Surrogate-model predictions

Fm-3m NaH(100) on F-43m InSb(110) / estimated r2SCAN+rVV10 / work of separation per unit area: 0.35 J/m^2
monoclinic BaBiO₃ (101̄) with a cubic BeS (110) overlayer / estimated r2SCAN+rVV10 / work of separation per unit area: 1.6 J/m^2
tetragonal CuAu (101) with a hexagonal Nb₂GaC (0001) overlayer / estimated r2SCAN+rVV10 / work of separation per unit area: 3.87 J/m^2
cubic NaF (100) with a tetragonal KAlF₄ (001) overlayer / estimated r2SCAN+rVV10 / work of separation per unit area: 0.21 J/m^2
monoclinic Te₂O₅ (001) with a cubic SnF₃ (100) overlayer / estimated r2SCAN+rVV10 / work of separation per unit area: 0.5 J/m^2
hexagonal WB₂ (0001) with a tetragonal Zr₂Ni (211) overlayer / estimated r2SCAN+rVV10 / work of separation per unit area: 5.31 J/m^2
vacancy-ordered double perovskite Cs₂ZrCl₆ (110) with a perovskite Ti₃AlC (110) overlayer / estimated r2SCAN+rVV10 (remark: this method failed a lab check: work of separation) / work of separation per unit area: 1.1 J/m^2
orthorhombic AgCuS (010) with a rhombohedral NaLuS₂ (101̄4) overlayer / estimated r2SCAN+rVV10 / work of separation per unit area: 0.52 J/m^2
defect chalcopyrite ZnIn₂Se₄ (001) with an orthorhombic Ir₃Si₄ (100) overlayer / estimated r2SCAN+rVV10 (remark: this method failed a lab check: work of separation) / work of separation per unit area: 1.45 J/m^2
C49 ZrSi₂ (010) with a rock-salt TbAs (100) overlayer / estimated r2SCAN+rVV10 / work of separation per unit area: 1.97 J/m^2
rhombohedral BaGeF₆ (101̄0) with a cubic TaC (100) overlayer / estimated r2SCAN+rVV10 (remark: this method failed a lab check: work of separation) / work of separation per unit area: 0.74 J/m^2
monoclinic Cu₂SnS₃ (010) with a tetragonal CuGaS₂ (110) overlayer / estimated r2SCAN+rVV10 / work of separation per unit area: 1.37 J/m^2
TiSi₂ (111) [Fddd] with a tetragonal Nb₅Te₄ (110) overlayer / estimated r2SCAN+rVV10 / work of separation per unit area: 0.95 J/m^2
P4/mmm PdHg(101) on Cmcm YGe3(021) / estimated r2SCAN+rVV10 / work of separation per unit area: 2.09 J/m^2
hexagonal Cd (101̄0) with an α2-Ti₃Al (202̄1) overlayer / estimated r2SCAN+rVV10 / work of separation per unit area: 2.51 J/m^2
palmierite-type Ba₃P₂O₈ (0001) with a tetragonal Sn (110) overlayer / estimated r2SCAN+rVV10 (remark: this method failed a lab check: work of separation) / work of separation per unit area: 0.29 J/m^2
monoclinic InGa₃N₄ (010) [wurtzite (11-20)] with a CsCl-type TmTl (110) overlayer / estimated r2SCAN+rVV10 (remark: this method failed a lab check: work of separation) / work of separation per unit area: 2.27 J/m^2
bcc Ta (111) with a hexagonal Ta₂GaC (0001) overlayer / estimated r2SCAN+rVV10 / work of separation per unit area: 4.54 J/m^2
Pt (111) on top of YB₂ (101̄1) / estimated r2SCAN+rVV10 (remark: this method has passed no lab check, and failed one on pairs that react) / interface separation energy: 4.08 J/m^2
C2/m CoGe(110) on Pm-3m YbPd(111) / estimated r2SCAN+rVV10 / work of separation per unit area: 2.97 J/m^2
P-6m2 MoP(10-10) on Fm-3m YPo(100) / estimated r2SCAN+rVV10 / work of separation per unit area: 2.66 J/m^2
cubic LaSb (100) with a CsCl-type SmRh (100) overlayer / estimated r2SCAN+rVV10 / work of separation per unit area: 2.24 J/m^2
MoSi2-type TaNi₂ (112) with a rhombohedral LaCuO₃ (011̄2) overlayer / estimated r2SCAN+rVV10 / work of separation per unit area: 6.15 J/m^2
orthorhombic Pd₃Te₂ (110) with a monoclinic Ta₂Te₃ (201̄) overlayer / estimated r2SCAN+rVV10 / work of separation per unit area: 0.56 J/m^2
P63/mmc Co(0001) on Fd-3m C(110) / estimated r2SCAN+rVV10 (remark: this method failed a lab check: work of separation) / work of separation per unit area: 4.41 J/m^2
WC-type ZrTe (101̄0) with a CsCl-type NdHg (111) overlayer / estimated r2SCAN+rVV10 / work of separation per unit area: 1.24 J/m^2
β-PbF₂ (111) with a cubic TmAu (110) overlayer / estimated r2SCAN+rVV10 (remark: this method failed a lab check: work of separation) / work of separation per unit area: 1.61 J/m^2
Sr (111) on top of polar orthorhombic hafnia-structured HfO₂ (100) / estimated r2SCAN+rVV10 (remark: this method failed a lab check: a work of adhesion's change between two substrates) / interface separation energy: 1.36 J/m^2
rutile CoF₂ (100) with a tetragonal Nb₅Ge₃ (110) overlayer / estimated r2SCAN+rVV10 (remark: this method failed a lab check: work of separation) / work of separation per unit area: 1.98 J/m^2
hexagonal Dy (0001) with a hexagonal Pd₂Si (0001) overlayer / estimated r2SCAN+rVV10 / work of separation per unit area: 3.68 J/m^2
hexagonal WC (112̄0) with a tetragonal Hf₂Si (101) overlayer / estimated r2SCAN+rVV10 / work of separation per unit area: 4.95 J/m^2
cubic CoAl (110) with a cubic Ir (110) overlayer / estimated r2SCAN+rVV10 / work of separation per unit area: 5.34 J/m^2